Surrogate-model predictions

Compound; Space group; Case; Theory; Binding energy (positive if they attract) (between neutral defects) [eV]
monoclinic HfO2; P21/c; Sr on Hf's site next to interstitial vanadium (V, which isn't a vacancy); ML-estimated DFT-HSE06; 6.23